Machine-learning estimates, not calculations

With ML-predicted HSE06, we obtain for a hydrogen–vacancy defect pair (H(i)–V(N)) in orthorhombic Si2N2O (Cmc2_1, no. 36) an E_bind for (V(N)–H(i))[2−] formed from V(N)[−] + H(i)[−] (isolated defects minus complex) of 0.38 eV.

Calculations on Li on Hf's site next to interstitial O in monoclinic HfO2 (P21/c) with estimated HSE06 yield an E_bind for neutral defects (isolated defects minus complex) of 1.75 eV.

Calculations on a nitrogen–arsenic defect pair (N(i)–As(S)) in tungstenite (WS2) (P6_3/mmc, no. 194) with ML-HSE06 (remark: shallow levels aren't counted) yield a charge-state transition level (−/0) referenced to the VBM of 1.31 eV.

Calculations on Pt on Si's site next to vanadium (V, which isn't a vacancy) on Si's site in 4H-SiC (P63mc) with estimated HSE06 (remark: shallow levels aren't counted) yield a charge-state transition level (−/0) under the CBM of 1.69 eV.

Calculations on Li on Ge's site next to interstitial Fe in rutile GeO2 (P42/mnm) with estimated HSE06 yield an E_bind for (Li(Ge)–Fe(i))[3+] formed from Li(Ge)[0] + Fe(i)[3+] (isolated defects minus complex) of 2.48 eV.

Calculations on Re on Ga's site next to a vacancy of Ga in zinc-blende GaAs (F-43m) with ML-predicted HSE06 yield an E_bind for neutral defects (isolated defects minus complex) of 1.38 eV.

With ML-predicted HSE06, we obtain for a strontium–indium defect pair (Sr(Ce)–In(Ce)) in ceria (CeO2) (remark: shallow levels aren't counted) a charge-state transition level (−/0) under the CBM of 2.73 eV.

With estimated HSE06, we obtain for a fluorine–vacancy defect pair (F(i)–V(C)) in cubic C (Fd-3m, no. 227) (remark: shallow levels aren't counted) a charge-state transition level (−/0) under the CBM of 3.74 eV.

Calculations on a fluorine–rhenium defect pair (F(i)–Re(Sc)) in cubic Sc2O3 with ML-predicted HSE06 yield an E_bind for (Re(Sc)–F(i))[3−] formed from Re(Sc)[2−] + F(i)[−] (isolated defects minus complex) of -0.25 eV.

Calculations on a silicon–lithium defect pair (Si(Sn)–Li(Sn)) in tetragonal rutile SnO2 with ML-HSE06 (remark: shallow levels aren't counted) yield a charge-state transition level (0/+) under the CBM of 2.15 eV.

Calculations on a vacancy–beryllium defect pair (V(Mo)–Be(Mo)) in 2H-MoS2 (P6_3/mmc, no. 194) with ML-predicted HSE06 yield an E_bind for neutral defects (isolated defects minus complex) of 1.84 eV.

Calculations on a vacancy–nitrogen defect pair (V(P)–N(P)) in zinc-blende InP (F-43m, no. 216) with estimated HSE06 yield an E_bind for neutral defects (isolated defects minus complex) of 0.19 eV.

With surrogate HSE06, we obtain for a lithium–nitrogen defect pair (Li(i)–N(O)) in monoclinic ZrO2 an E_bind for (N(O)–Li(i))[6+] formed from N(O)[5+] + Li(i)[+] (isolated defects minus complex) of -0.24 eV.

With ML-predicted HSE06, we obtain for an iodine–germanium defect pair (I(O)–Ge(Ga)) in β-Ga2O3 (C2/m, no. 12) (remark: shallow levels aren't counted) a charge-state transition level (3+/4+) referenced to the VBM of 0.18 eV.

Calculations on Li on Al's site next to interstitial Cl in α-Al2O3 (R-3c) with surrogate HSE06 yield an E_bind for (Li(Al)–Cl(i))[2+] formed from Li(Al)[+] + Cl(i)[+] (isolated defects minus complex) of 1.59 eV.

Calculations on Ca on In's site next to Si on In's site in bixbyite In2O3 (Ia-3) with ML-predicted HSE06 (remark: shallow levels aren't counted) yield a charge-state transition level (+/2+) referenced to the VBM of 0.36 eV.